Estimates for ideal, clean interfaces

compound, theory, work of separation [J/m²]
ZrSi2(010) on Tb(0001), surrogate r2SCAN+rVV10, 3.52
KCl(100) on GaP(100), surrogate r2SCAN+rVV10, 0.31